Properties predicted by machine learning for known or invented materials

* amorphous Be59Ge41 oxynitride with 9% N: an ML model of a learned potential density 3.44 g/cm³
* a-Ge–As–Se–S (9 at.% Ge, 5 at.% As, 8 at.% Se and 78 at.% S): an ML model of a learned potential density 2.37 g/cm³
* a-SiLaON (30.5 at.% Si, 4.6 at.% La, 59.1 at.% O and 5.8 at.% N): an ML model of a learned potential density 2.85 g/cm³
* amorphous Y54Si46 oxynitride with 33% N: an ML model of a learned potential density 4.24 g/cm³
* amorphous silicon lanthanum titanium aluminum oxide (La/(Si+La+Ti+Al) = 0.32, Ti/(Si+La+Ti+Al) = 0.16, Al/(Si+La+Ti+Al) = 0.13): an ML model of a learned potential density 4.06 g/cm³
* amorphous Si16Ga18Se32S34: an ML model of a learned potential density 3.10 g/cm³
* amorphous Si55Al34Co11 oxide: an ML model of a learned potential density 2.48 g/cm³
* amorphous As11Sb3Se86: an ML model of a learned potential density 4.21 g/cm³
* amorphous silicon magnesium strontium oxide (Mg/(Si+Mg+Sr) = 0.36, Sr/(Si+Mg+Sr) = 0.11): an ML model of a learned potential density 2.81 g/cm³
* a-Ge–As–Sb–Te–Se (26 at.% Ge, 5 at.% As, 7 at.% Sb, 26 at.% Te and 36 at.% Se): an ML model of a learned potential density 4.80 g/cm³
* a-As–Sb–Se (37 at.% As, 9 at.% Sb and 54 at.% Se): an ML model of a learned potential density 4.45 g/cm³
* a-As–Te–Se (28 at.% As, 47 at.% Te and 25 at.% Se): an ML model of a learned potential density 5.09 g/cm³
* amorphous scandium silicon aluminum yttrium oxide (Si/(Sc+Si+Al+Y) = 0.29, Al/(Sc+Si+Al+Y) = 0.23, Y/(Sc+Si+Al+Y) = 0.16): an ML model of a learned potential density 3.43 g/cm³
* amorphous As42Sb23Se35: an ML model of a learned potential density 4.92 g/cm³
* amorphous silicon tantalum magnesium oxide (Ta/(Si+Ta+Mg) = 0.21, Mg/(Si+Ta+Mg) = 0.05): an ML model of a learned potential density 3.27 g/cm³
* a-SiYON (33.5 at.% Si, 3.3 at.% Y, 45.5 at.% O and 17.7 at.% N): an ML model of a learned potential density 2.76 g/cm³
* a-Ga–As–Sb–Se (6 at.% Ga, 36 at.% As, 15 at.% Sb and 43 at.% Se): an ML model of a learned potential density 4.78 g/cm³
* amorphous aluminum silicon titanium oxide (Si/(Al+Si+Ti) = 0.15, Ti/(Al+Si+Ti) = 0.13): an ML model of a learned potential density 2.95 g/cm³
* a-Ge–As–Te–Se (21 at.% Ge, 18 at.% As, 50 at.% Te and 11 at.% Se): an ML model of a learned potential density 5.06 g/cm³
* amorphous Ge50Y36Ta14 oxide: an ML model of a learned potential density 4.84 g/cm³
* amorphous Ge17Si9Sb5S69: an ML model of a learned potential density 2.31 g/cm³
* amorphous As73Ta16In11 oxynitride with 38% N: an ML model of a learned potential density 5.02 g/cm³
* amorphous silicon tantalum yttrium aluminum oxide (Ta/(Si+Ta+Y+Al) = 0.23, Y/(Si+Ta+Y+Al) = 0.19, Al/(Si+Ta+Y+Al) = 0.16): an ML model of a learned potential density 4.21 g/cm³
* amorphous Sb54Mg29Al17 oxide: an ML model of a learned potential density 4.12 g/cm³